Surrogate-model predictions for possibly hypothetical materials (not first-principles results).

Within ML-r²SCAN+rVV10, SnSe monolayer on a Re(0001) electrode is found to have an unrelaxed work of adhesion of 2.7 J m-2.